Si0.125Ge0.875/Si0.21875Ge0.78125 on Si0.75Ge0.25(001); ML-HSE06 + spin-orbit coupling (remark: this method failed a lab check); band offset CBM(Si0.21875Ge0.78125) − CBM(Si0.125Ge0.875): 0.0 eV
AgGa3 [Pmmn], (100) surface; ML-r2SCAN; specific surface energy: 0.5 J/m^2
intermetallic LaNi2 [No. 227], neutral nickel vacancy defect (Vac(Ni)), Ni-rich; ML-r2SCAN; E_form: 1.0 eV
InAs1−xPx (x = 0.0625)/InxAl1−xAs (x = 0.5) heterostructure grown on In0.25Al0.75As(001); ML-HSE06 + spin-orbit coupling (remark: this method failed a lab check); band offset CBM(In0.5Al0.5As) − CBM(InAs0.9375P0.0625): 0.7 eV
Hf [No. 191], single manganese impurity atom; ML-r2SCAN; enthalpy of dissolution of the solute from its elemental form: 0.5 eV
barium strontium copper oxide Ba2Sr4Cu3O9 [No. 71]; ML-r2SCAN; α_V/3 at room temperature: 13 ppm/°C
RhGe on Cd2SeTe(110); ML-r2SCAN; interfacial energy: 1.0 J/m^2
intermetallic Hf2Co2Pd [No. 65]; ML-r2SCAN; bulk elastic modulus: 156 GPa
InAs1−xPx (x = 0.375)/ZnxCd1−xS (x = 0.375) heterostructure grown on InP(001); ML-HSE06 + spin-orbit coupling (remark: this method failed a lab check); band offset CBM(Zn0.375Cd0.625S) − CBM(InAs0.625P0.375): 0.3 eV
aluminum titanium oxide Al4TiO8 [No. 12], nitrogen incorporated on the oxygen sublattice (N(O)); ML-r2SCAN with HSE06 band edges (remark: further charges may be stable); (-/0) level relative to the valence band maximum: 1.9 eV
amorphous Ge31Te10Se59; ML-r2SCAN (remark: a learned potential made the glass); static dielectric constant: 10
LaSe on AlN(000-1); ML-r2SCAN with HSE06 band edges (remark: this method failed a lab check); Φ_Bn: 3.0 eV